Machine-learning estimates for possibly hypothetical materials (not calculations)

[ML-r²SCAN] Co6Si3N6O4 (I-4) (remark: without LO-TO splitting): highest phonon wavenumber at q = 0 (without LO–TO splitting) = 997 cm-1
[ML-r²SCAN] NaRa2PuO6 (Fm-3m) (remark: without LO-TO splitting): highest phonon wavenumber at q = 0 (without LO–TO splitting) = 704 cm-1
[ML-r²SCAN] BaCd2P2 (P-3m1) (remark: without LO-TO splitting): highest phonon wavenumber at q = 0 (without LO–TO splitting) = 245 cm-1
[ML-r²SCAN] Na2Si2Ag4B6O9F14 (C2/c) (remark: without LO-TO splitting): highest phonon wavenumber at q = 0 (without LO–TO splitting) = 1347 cm-1